| Crystal | Space group | Case | Theory | Result |
|---|---|---|---|---|
| CoFe2Mn3Se6Te3 | P-4, tetragonal | - | ML-r²SCAN+rVV10 | plasma frequency 1.4 eV |
| Ga12Pd4Rb(110) slab | Im-3, cubic | - | ML-DFT-r2SCAN | surface energy 0.8 J/m² |
| RuNb3S6 | P6322 | (0001) surface | ML-DFT-r2SCAN | adsorption energy of H by r2SCAN -0.4 eV |
| Cs3NpO2Br4 | C2/c | - | ML-r²SCAN+rVV10 | energy of formation -2.3 eV per atom |